These calculated values have been blurred a little, so none is exact

| Crystal | Symmetry | Case | Method | Remark | Result |
|---|---|---|---|---|---|
| hexagonal La2O3 | P-3m1 | nearest-neighbour configuration of Al on the La sublattice and the O interstitial | approximate HSE06 | the host may rearrange around Al_La–O_i(+2) | transition level above valence band (+2/+1) 1.24 eV |
| α-Al2O3 | - | complex of Ti substituting for Al and Zr on the Al site | approximate HSE06 | - | +2/+1 level relative to the VBM 3.42 eV |
| monoclinic HfO2 | P21/c | nearest-neighbour pair of substitutional S on the O site and the O_i defect | approximate HSE06 | S_O–O_i(+6) has rearranged away from the named sites; S_O–O_i(+6) may not be converged; S_O–O_i(+4) has rearranged away from the named sites | thermodynamic charge transition level (+6/+4) from the valence band 0.91 eV |
| wurtzite AlN | - | O on N's site next to Ti on Al's site | approximate HSE06 | - | ε(0/-1) above the valence band maximum 5.05 eV |
| bixbyite Y2O3 | - | nearest-neighbor pair of N at an O site and substitutional F on the O sublattice | approximate HSE06 | - | +1/0 charge-state transition energy above the VBM 1.84 eV |
| alpha-quartz SiO2 | - | Ge_Si-Sn_Si pair | approximate HSE06 | - | 0/-1 level relative to the VBM 5.87 eV |
| hafnon, HfSiO4 | - | Y on Hf's site next to a vacancy of O | approximate HSE06 | - | thermodynamic +1/-1 level above the valence band 3.53 eV |
| wurtzite GaN | - | Mn on Ga's site next to interstitial H | approximate HSE06 | at or just beyond a band edge in HSE06 | (0/-1) level measured from the valence band maximum 3.17 eV |